Estimated by a model fitted to DFT

ML-estimated r²SCAN+rVV10 gives hexagonal cobalt(0001) grown on tetragonal Zr₃Te(110) a work of separation of 4.2 J m⁻². ML-estimated r²SCAN+rVV10 gives tetragonal digallium pentatelluride (100) grown on tetragonal barium trisulfide (101) a work of separation of 0.4 J m⁻². ML-estimated r²SCAN+rVV10 predicts that Pm-3m KTaO3(110) on R-3m RbNdSe2(10-11) has a work of separation of 0.6 J m⁻². ML-estimated r²SCAN+rVV10 predicts that tetragonal molybdenum disilicide (101) grown on rhombohedral lithium niobate (112̄0) (remark: this method failed a lab check: work of separation) has a work of separation of 1.6 J m⁻².